Approximate values: calculated results with some random noise added.

Using approximate HSE06 hybrid DFT, we find that the metastable triple donor level (+3/+2) above Ev for F on O's site next to S on O's site in beta-Ga2O3 (C2/m) is 1.8 eV.
The table lists the approximate r2SCAN+rVV10 with HSE06 band edges hole barrier from MoS2 into Mo0.25W0.75Te2 for the 2D heterostructure Mo0.25W0.75Te2/MoS2 (remark: this method failed a lab check: barrier for holes) as about -1.44 eV.
The approximate r2SCAN+rVV10 with HSE06 band edges prediction for the hole barrier from ZrO2 into KCl of a ZrO2 (100) [P42/nmc]/KCl (110) [Fm-3m] junction is 1.0 eV.
The approximate r2SCAN meta-GGA diffusional activation energy for diffusion of cobalt-site molybdenum via cobalt vacancies in cobalt metal (P63/mmc, hcp) is 2.46 eV.
In the approximate r2SCAN (VASP, relaxed, k points: 4) description of Si-site As at the junction of amorphous Ti0.50(Si,Ge)0.50 with Si0.5Ge0.5 (sample no. 9, layer 4, site no. 2, local environment: 1 Ge, 3 Si), the ΔΦBn is about -0.6 eV.
The table lists the approximate r2SCAN meta-GGA solute partitioning energy from germanium into Si0.5Ge0.5 for Be_Ge or Be_Si at the Si0.5Ge0.5/Ge(001) heterointerface (1.55 x 10^14 cm^-2) (remark: the alloy is an ordered stand-in) as about 0.62 eV.
Turning to a MgCN2 (01-12) [R-3m]/CaCd2P2 (10-11) [P-3m1] junction, the approximate r2SCAN+rVV10 with HSE06 band edges electron barrier from CaCd2P2 into MgCN2 amounts to 1.33 eV.
